Machine-learning estimates, not calculations

[estimated r2SCAN+rVV10] Ca (111) (Fm3̄m) grown on Gd₂BiO₂ (101) (I4/mmm): work per unit area to separate the interface into two free surfaces = 1.81 J/m2
[estimated r2SCAN+rVV10] Zr₅Al₃C (0001) (P6₃/mcm) grown on CoAl (111) (Pm3̄m): work per unit area to separate the interface into two free surfaces = 4.92 J/m2
[estimated r2SCAN+rVV10] CaAl₄O₇ (100) (C2/c) grown on FeAs₂ (010) (Pnnm): work per unit area to separate the interface into two free surfaces = 0.73 J/m2
[estimated r2SCAN+rVV10] Au (001) bonded to ZnWO₄ (010) (remark: this method failed a lab check: a work of adhesion's change between two substrates): reversible work per unit area to separate the interface into two free surfaces = 0.61 J/m2
[estimated r2SCAN+rVV10] AlInN₂ (110) (Pmc2₁) [wurtzite (10-10)] grown on BeO (101̄0) (P6₃mc): work per unit area to separate the interface into two free surfaces = 1.03 J/m2
[estimated r2SCAN+rVV10] Nb₄AlC₃ (0001) (P6₃/mmc) grown on ZnO (101̄0) (P6₃mc) (remark: this method failed a lab check: work of separation): work per unit area to separate the interface into two free surfaces = 3.01 J/m2
[estimated r2SCAN+rVV10] KErS₂ (0001) (R3̄m) grown on GaP (111)B (F4̄3m): work per unit area to separate the interface into two free surfaces = 0.74 J/m2
[estimated r2SCAN+rVV10] Re(0001) on N-ended Ta2N(0001) (ε-Fe2N structure) (remark: this method has passed no lab check, and failed one on pairs that react): reversible work per unit area to separate the interface into two free surfaces = 3.58 J/m2